Estimated by a model fitted to DFT

crystal  space group  case  method  result
4H-SiC  P63mc  Au on C's site next to interstitial F  ML-predicted HSE06  pairing energy for (Au_C-F_i)• from Au_C× + F_i• (energy cost of separating the pair) 1.63 eV
zinc-blende GaAs  F-43m  C on As's site next to Li on Ga's site  surrogate HSE06  pairing energy for (C_As-Li_Ga)′′ from C_As′ + Li_Ga′ (energy cost of separating the pair) -0.14 eV
2H-MoS2  -  Hf_Mo–F_i  surrogate HSE06  pairing energy for (Hf_Mo-F_i)′′′ from Hf_Mo′′ + F_i′ (energy cost of separating the pair) -0.55 eV
monoclinic HfO2  -  Sn_Hf–C_i  ML-estimated HSE06  pairing energy for (Sn_Hf-C_i)′′ from Sn_Hf× + C_i′′ (energy cost of separating the pair) 0.51 eV
wurtzite AlN  P63mc  interstitial Cl next to interstitial H  ML-estimated HSE06  pairing energy for (Cl_i-H_i)•• from Cl_i• + H_i• (energy cost of separating the pair) -0.04 eV
alpha-quartz GeO2  -  Sc_Ge–W_Ge  ML-estimated HSE06  pairing energy for neutral defects (energy cost of separating the pair) 3.04 eV
wurtzite GaN  P63mc  F on N's site next to Sn on Ga's site  surrogate HSE06  pairing energy for n-type limit, E_F = E_c (energy cost of separating the pair) 1.11 eV
rutile TiO2  P42/mnm  Mg on Ti's site next to Se on O's site  ML-predicted HSE06  pairing energy for (Mg_Ti-Se_O)× from Mg_Ti′′ + Se_O•• (energy cost of separating the pair) 0.45 eV
zincblende SiGe  -  C_Si–Fe_Ge, ordered alloy structure  estimated HSE06  pairing energy for E_F = E_v + E_g/2 (energy cost of separating the pair) 0.34 eV
tetragonal SrTiO3  I4/mcm, #140  Fe_Ti–Cr_i  ML-predicted HSE06  pairing energy for (Fe_Ti-Cr_i)•••• from Fe_Ti• + Cr_i••• (energy cost of separating the pair) 0.04 eV
cubic diamond (C)  -  Ag_C–Li_i  ML-estimated HSE06  pairing energy for (Ag_C-Li_i)• from Ag_C× + Li_i• (energy cost of separating the pair) 2.42 eV
wurtzite BeO  P63mc, #186  B_Be–Sc_Be  ML-predicted HSE06  pairing energy for (B_Be-Sc_Be)′′ from B_Be′ + Sc_Be′ (energy cost of separating the pair) 2.47 eV
bixbyite In2O3  Ia-3, #206  Ca_In–Hf_In  surrogate HSE06  pairing energy for (Ca_In-Hf_In)• from Ca_In× + Hf_In• (energy cost of separating the pair) 0.25 eV
monoclinic Ga2O3  -  Sr_Ga–Zn_Ga  estimated HSE06  pairing energy for (Sr_Ga-Zn_Ga)′′ from Sr_Ga′ + Zn_Ga′ (energy cost of separating the pair) -0.36 eV
rhombohedral LaAlO3  R-3c, #167  Zr_La–v_Al  ML-HSE06  pairing energy for (Zr_La-v_Al)•• from Zr_La• + v_Al• (energy cost of separating the pair) 0.43 eV
ZnO  -  Ba_Zn–Sr_Zn  ML-HSE06  pairing energy for neutral defects (energy cost of separating the pair) 0.02 eV
AlAs  -  Sc_Al–N_i  ML-estimated HSE06  pairing energy for n-type limit, E_F = E_c (energy cost of separating the pair) 0.38 eV
hexagonal La2O3  P-3m1  C on La's site next to interstitial Co  ML-estimated HSE06  pairing energy for (C_La-Co_i)′′′′′ from C_La′′′′′ + Co_i× (energy cost of separating the pair) 2.15 eV
CuAu-I ordered InGaAs2  P-4m2, #115  Si_Ga–Y_Ga, ordered alloy structure  estimated HSE06  pairing energy for E_F = E_v + E_g/2 (energy cost of separating the pair) 0.06 eV
beta-Si3N4  P63/m  interstitial Na next to interstitial Si  estimated HSE06  pairing energy for (Na_i-Si_i)• from Na_i• + Si_i× (energy cost of separating the pair) 0.65 eV
InGaZnO4  P2/m, #10  F_O–Zr_Zn, ordered alloy structure  surrogate HSE06  pairing energy for (F_O-Zr_Zn)••• from F_O• + Zr_Zn•• (energy cost of separating the pair) -0.69 eV
theta-Al2O3  C2/m, #12  Zr_Al–N_i  ML-HSE06  pairing energy for p-type limit, E_F = E_v (energy cost of separating the pair) -1.2 eV
CaF2  Fm-3m, #225  Na_Ca–Cr_i  ML-estimated HSE06  pairing energy for (Na_Ca-Cr_i)••• from Na_Ca× + Cr_i••• (energy cost of separating the pair) 0.93 eV
MgO  -  Sc_Mg–Li_i  ML-HSE06  pairing energy for (Sc_Mg-Li_i)•• from Sc_Mg• + Li_i• (energy cost of separating the pair) -0.49 eV